Estimates for ideal, clean interfaces

ML-r2SCAN+rVV10 gives cubic CoAl(110) grown on cubic MnO(100) (remark: this method failed a lab check: work of separation) a work of separation of 1.41 J/m².